Machine-learning estimates, not calculations

At the estimated HSE06 level, the nearest-neighbour pair of the Re-on-Si substitution and Li on the Si sublattice in alpha-quartz SiO2 (P3221) (remark: shallow levels aren't counted) shows a distance of the -2/-3 level below the conduction band of 0.83 eV.

At the ML-HSE06 level, a complex of Br replacing an O atom and interstitial Ga in β-Ga2O3 shows a complex binding energy for total charge +2 of -0.32 eV.

At the surrogate HSE06 level, Cr at an interstitial site directly beside the Si_Ga substitutional defect in zinc-blende GaAs shows a binding energy, neutral complex from neutral partners of 0.2 eV.

At the ML-predicted HSE06 level, the first-neighbour pair formed by a single Nb atom replacing Ga and the In vacancy in In0.5Ga0.5As, with In and Ga in alternate (001) planes (the real alloy is mostly random) (remark: shallow levels aren't counted) shows a +1/0 level relative to the VBM of 0.02 eV.

According to ML-HSE06, O on N's site next to interstitial Na in β-Si3N4 (remark: shallow levels aren't counted) has a depth of the +2/0 level below the CBM of 2.98 eV.

At the ML-estimated HSE06 level, substitutional Ta on the Zr sublattice paired with interstitial Cr in monoclinic ZrO2 shows an energy gain upon Ta_Zr(+1) + Cr_i(0) → Ta_Zr–Cr_i(+1) of 0.26 eV.

At the ML-HSE06 level, the Fe_Al-Ge_Al complex in rhombohedral LaAlO3 (remark: shallow levels aren't counted) shows a thermodynamic 0/-1 level above the valence band of 5.1 eV.

At the ML-predicted HSE06 level, a complex of Sc on the Hf site and a Mn interstitial in HfSiO4 (I41/amd) shows a binding energy in the neutral charge state of 4.69 eV.

At the ML-HSE06 level, interstitial Be paired with an extra, interstitial Cu atom in o-HfO2 (Pca21) shows a binding energy for Be_i(0) + Cu_i(-1) → Be_i–Cu_i(-1) of 0.7 eV.

According to estimated HSE06, a nearest-neighbor pair of a Si_Y substitution and Fe replacing an Y atom in C-type Y2O3 has a complex binding energy, Fe_Y(+2) + Si_Y(+2) → Fe_Y–Si_Y(+4) of -0.32 eV.

According to surrogate HSE06, As on Hf's site next to Ga on Hf's site in HfZrO4 (Pc) (an ordered alloy) (remark: shallow levels aren't counted) has a thermodynamic charge transition level (0/-2) from the valence band of 3.59 eV.

According to ML-estimated r2SCAN, Cl substituting F and migrating via a F vacancy, q = -1 in fluorite CaF2 has a kinetic barrier to long-range diffusion of 3.12 eV.